A fitted model's guesses (not simulated directly)

CsRb3In2I6 in C2/m | ML-HSE | predicted E_g 3.59 eV
BaTiN₂ in Cmce | ML-DD-RSH-CAM with spin-orbit coupling | predicted E_g 2.89 eV
Ca₅Hf₂N₆ in C2/m | ML-HSE | predicted E_g 2.06 eV
Gd₁₂MnV₆CuO₄₈ in P312 | ML-HSE | predicted E_g 2.08 eV